Formula	Symmetry	Functional	−Re(ε)/Im(ε) at a wavelength of 633 nm
Al6ScMg2	Ibam	ML-DFT-r2SCAN	0.3
CaPt6Al	P4/mmm	ML-DFT-r2SCAN	0.0
Ta2Al2Co9BW2	P-4m2	ML-DFT-r2SCAN	0.0
LaNi2SnSb	P4/nmm	ML-DFT-r2SCAN	0.0